ML estimates (not simulated directly):

Calculations on ZrTa2 (space group I41/amd) with ML-r2SCAN yield a density ρ of 12.7 g cm⁻³.

Calculations on Zr$_{8}$Sn$_{2}$Bi (space group C2/m) with ML-r2SCAN yield a density ρ of 7.72 g cm⁻³.

Calculations on SrAl$_{3}$W$_{2}$ (space group P4$_{2}$/n) with ML-r2SCAN yield a density ρ of 7.50 g cm⁻³.

With ML-r2SCAN, we obtain for Li$_{2}$Sc$_{2}$Hf$_{5}$C$_{8}$ (space group Cmm2) a density ρ of 8.60 g cm⁻³.

Calculations on Ca5Cu4In (space group P4/mmm) with ML-r2SCAN yield a density ρ of 4.05 g cm⁻³.

Calculations on ThP (space group P6/mmm) with ML-r2SCAN+rVV10 yield a density ρ of 8.65 g cm⁻³.

With ML-r2SCAN+U, we obtain for Mg$_{2}$CuNb$_{2}$O$_{8}$ (space group R3m) a density ρ of 4.81 g cm⁻³.

With ML-r2SCAN+rVV10, we obtain for NaHCN$_{2}$ (space group P4/nmm) a density ρ of 1.81 g cm⁻³.

With ML-PBEsol, we obtain for Pt$_{4}$AgBi (space group F$\bar{4}$3m) a density ρ of 17.5 g cm⁻³.

Calculations on K$_{3}$ScBr$_{6}$ (space group P6$_{3}$/mcm) with ML-r2SCAN+rVV10 yield a density ρ of 3.12 g cm⁻³.

With ML-r2SCAN, we obtain for Hf$_{5}$Zr$_{7}$Mn$_{2}$C$_{4}$ (space group Fd$\bar{3}$m) a density ρ of 8.94 g cm⁻³.

Calculations on NdSb$_{3}$O$_{6}$ (space group P2$_{1}$/m) with ML-HSE06+D3 yield a density ρ of 6.22 g cm⁻³.